Values estimated by a neural network for known or invented materials

## Li2YHoTeSe3 (Pmc21)
ML-DFT (r2SCAN) results
rigidity modulus: 23.9 GPa

## orthorhombic CoTi6CaSb2O13 (#20)
ML-r2SCAN+U results
bulk modulus: 110 GPa

## monoclinic Cu2Sb2TeS3 (#5), Te vacancy defect
ML-DD-RSH-CAM results
remark: further charges may be stable
charge-state transition level (0/-) referenced to the VBM: 0.86 eV

## bilayer of NbAgP2Se6
ML-r2SCAN+rVV10 results
remark: this method failed a lab check
interlayer separation energy: 0.274 J m⁻²

## amorphous Sr33Ta24Y24Si19 oxide
ML-DFT (r2SCAN) results
remark: a learned potential made the glass
estimated Eg including tail states: 4.12 eV

## orthorhombic YAg5Se4 (#71)
ML-hybrid DFT (HSE06) results
estimated band gap: 0.55 eV

## orthorhombic HfCaF6 (#65)
ML-DFT (r2SCAN) results
ΔEf: -3.92 eV per atom

## β-In0.25Ga1.75O3/β-Al0.25In0.25Ga1.5O3 on β-Al0.5Ga1.5O3(010)
an ML model of a dielectric-dependent hybrid + SOC results
remark: this method failed a lab check
conduction band offset Ec(β-Al0.25In0.25Ga1.5O3) − Ec(β-In0.25Ga1.75O3): 0.23 eV

## monoclinic Zr5Hf5Sc2 (#12)
ML-DFT (r2SCAN) results
bulk modulus: 91 GPa

## tetragonal Cu2ZnSiTe4(001) with a hexagonal VB2(10-11) overlayer
ML-r2SCAN+rVV10 with HSE06 band edges results
remark: this method failed a lab check
electron injection barrier: 0.42 eV

## cubic Zn7HgTe8 (#216)
ML-r2SCAN+rVV10 results
effective mass of a hole (m*h): 0.52 m_0

## monoclinic Po3Te2 (#8)
ML-DFT (r2SCAN) results
remark: without LO-TO splitting
highest-frequency Γ mode without LO–TO splitting: 140 cm-1